Estimates, from a fitted model

As a reference point, SrTe3F20 has an ML-estimated melting point of 404 kelvins.
As a reference point, TbBeNi2B2Os has an ML-estimated electrical resistivity ρ of 41.7 μΩ cm.
As a reference point, Zn0.99Cd0.01BCl5 has an ML-estimated formation enthalpy of -1.23 eV/atom.
As a reference point, LuMn3B2 has an ML-estimated electrical resistivity ρ of 45.8 μΩ cm.